Learned estimates of DFT results for known or invented materials.

compound  symmetry  system  theory  surface energy σ [J m⁻²]
barium copper silicide Ba2CuSi  No. 160  (11-20) surface plane  ML-PBEsol  0.45